Task: estimate the ML-r²SCAN+D3 result for amorphous Si36Ge37Te16Se11 (remark: a learned potential made the glass).
Answer: predicted gap without tail states 1.3 eV

Q: What does ML-hybrid DFT (HSE06) give for glassy Si31.7Y3.4Ta2.2O40.1N22.6 (remark: a learned potential made the glass)?
A: The predicted gap with tail states is 3.9 eV.

Task: estimate the ML-hybrid DFT (HSE06) result for glassy Si27Y11.6O41.1N20.2 (remark: a learned potential made the glass).
Answer: predicted gap with tail states 4.5 eV

Q: What does ML-hybrid DFT (HSE06) give for glassy silicon-selenium (18 at.% Si and 82 at.% Se) (remark: a learned potential made the glass)?
A: The predicted gap without tail states is 2.5 eV.

Task: estimate the ML-DFT (r2SCAN) result for glassy Si-La-O (cation ratio Si:La = 54:46) (remark: a learned potential made the glass).
Answer: predicted gap with tail states 4.6 eV

Task: estimate the ML-DFT (r2SCAN) result for glassy Ge26.3Ta7.9O52.6N13.2 (remark: a learned potential made the glass).
Answer: predicted gap with tail states 2.8 eV

Task: estimate the ML-DFT (r2SCAN) result for amorphous As66Sc34 oxynitride with 26% N (remark: a learned potential made the glass).
Answer: predicted gap with tail states 2.8 eV

Task: estimate the ML-r²SCAN+D3 result for glassy silicon-antimony-tellurium-selenium (5 at.% Si, 4 at.% Sb, 31 at.% Te and 60 at.% Se) (remark: a learned potential made the glass).
Answer: predicted gap without tail states 1.2 eV

Q: What does ML-DFT (r2SCAN) give for glassy Al-Mg-Si-O (cation ratio Al:Mg:Si = 49:44:7) (remark: a learned potential made the glass)?
A: The predicted gap with tail states is 3.8 eV.

Task: estimate the ML-hybrid DFT (HSE06) result for glassy silicon-antimony-tellurium-selenium (24 at.% Si, 8 at.% Sb, 12 at.% Te and 56 at.% Se) (remark: a learned potential made the glass).
Answer: predicted gap without tail states 2.4 eV

Task: estimate the ML-DFT (r2SCAN) result for glassy Ga19Ta14.1Al4.9O44N18 (remark: a learned potential made the glass).
Answer: predicted gap with tail states 2.8 eV

Q: What does ML-DFT (r2SCAN) give for amorphous Si60La24Ti13Sr3 oxide (remark: a learned potential made the glass)?
A: The predicted gap with tail states is 3.5 eV.

Task: estimate the ML-r²SCAN+D3 result for glassy germanium-silicon-arsenic-selenium-sulfur (27 at.% Ge, 23 at.% Si, 13 at.% As, 23 at.% Se and 14 at.% S) (remark: a learned potential made the glass).
Answer: predicted gap without tail states 1.5 eV

Q: What does ML-hybrid DFT (HSE06) give for glassy Si17.8Sc9.7Al7Ti4.3O46N15.3 (remark: a learned potential made the glass)?
A: The predicted gap with tail states is 3.6 eV.

Task: estimate the ML-DFT (r2SCAN) result for amorphous Ge61Ta39 oxide (remark: a learned potential made the glass).
Answer: predicted gap with tail states 3.9 eV

Task: estimate the ML-DFT (r2SCAN) result for amorphous Si96Sr4 oxynitride with 35% N (remark: a learned potential made the glass).
Answer: predicted gap with tail states 3.5 eV